Approximate values: calculated results with some random noise added.

At the approximate r²SCAN with HSE06 band edges level, the Schottky barrier Φ_p for the interface between MgCu₂ and CdZnTe₂(001) (remark: this method failed its lab check) is 0.48 eV.
The table lists the approximate DFT-r2SCAN lowest energy found at a separation of 4.83 Å relative to the nearest-neighbor pair (charge state 0) for tantalum incorporated on the tin sublattice next to nitrogen incorporated on the oxygen sublattice (Ta_Sn–N_O) in tetragonal rutile tin dioxide as 0.6 eV.
With exchange and correlation described by approximate DFT-r2SCAN, the energy of the highest-lying transition state in which the impurity atom moves for Sr migration by the vacancy mechanism in HfO2 (Pca21, polar orthorhombic, on Hf's site, paired with a vacancy of Hf, charge -6) is about 2.9 eV.
With the approximate PBE0 functional, the pairing energy (isolated defects minus complex) for (Al_Y–Si_Y)•• from Al_Y• + Si_Y• for silicon incorporated on the yttrium sublattice next to aluminum incorporated on the yttrium sublattice (Si_Y–Al_Y) in cubic yttrium oxide (Ia3̄, #206) works out to about 0.9 eV.
This section concerns Ag(111) in contact with rutile-structured MgF₂(100), whose Schottky barrier Φ_n in approximate r²SCAN+rVV10 with HSE06 band edges is about 2.9 eV.
We consider strontium incorporated on the hafnium sublattice next to magnesium incorporated on the hafnium sublattice (Sr_Hf–Mg_Hf) in ordered Hf₀.₅Zr₀.₅O₂ (Pc, #7, an ordered alloy), for which the approximate DFT-r2SCAN pairing energy (isolated defects minus complex) for (Mg_Hf–Sr_Hf)′′′′ from Mg_Hf′′ + Sr_Hf′′ is about -0.47 eV.
The table lists the approximate DFT-HSE06 energy difference ΔE for Ga-site substitution in the first Al₀.₅Ga₀.₅As atomic layer, measured from the main interface site for the Sc-on-Al or Sc-on-Ga substitutional defect at the interface of Al₀.₅Ga₀.₅As on (001) GaAs (1.56×10¹⁴ per cm²) as about -0.05 eV.
If approximate DFT-r2SCAN is used for titanium incorporated on the zirconium sublattice next to magnesium incorporated on the zirconium sublattice (Ti_Zr–Mg_Zr) in monoclinic zirconia, the resulting metastable acceptor ionization energy (0/−) is about 0.7 eV.
Approximate DFT-r2SCAN migration barrier E_m in the [0 0 1] direction for chromium diffusing interstitially in β-gallium oxide (3+ charge state, unpaired electrons: 3) (remark: In r2SCAN a form with the displaced host atom further from the guest, or the host further rearranged, lies up to 0.3 eV below the lowest compact form; By the program's test, r2SCAN's top is a crossing of two electronic states, and not a smooth saddle): 1.6 eV.
For carbon incorporated on the oxygen sublattice (C_O) in monoclinic hafnium oxide (P2₁/c, #14), the metastable (3+/2+) triple donor level above the valence band at the approximate DFT-HSE06 level of theory is 3.3 eV.
The (+/0) donor level above the valence band obtained with approximate DFT-r2SCAN for hafnium incorporated on the germanium sublattice next to aluminum incorporated on the germanium sublattice (Hf_Ge–Al_Ge) in alpha-quartz germanium dioxide (remark: the host may rearrange around Al_Ge–Hf_Ge(+1)) is -0.3 eV.
[approximate DFT-r2SCAN] The E_mig within the (0 0 1) plane for vacancy-assisted diffusion of substitutional oxygen on carbon sites in 4H-silicon carbide (neutral charge state) is about 3.0 eV.
Density functional theory with approximate DFT-HSE06 puts the pairing energy (isolated defects minus complex) for Fermi level in the middle of the gap for hafnium incorporated on the indium sublattice next to carbon incorporated on the oxygen sublattice (Hf_In–C_O) in c-indium oxide (remark: the host may rearrange around C_O–Hf_In(+5); C_O–Hf_In(+5) may not be converged; C_O(+6) may not be converged) at -2.19 eV.
The approximate DFT-r2SCAN value of the E_mig within the (0 0 1) plane for sodium diffusing interstitially in tetragonal tin monoxide (1+ charge state) is 0.13 eV.
For the energy of segregation from the bulk of sample 3 of the contact of amorphous Ti₀.₃₃(Si,Ge)0.67 on Si₀.₅Ge₀.₅ with Ge replaced by P at plane 2, site 3 (1 Ge and 3 Si neighbours), approximate HSE06 with spin–orbit coupling yields about -1.10 eV.
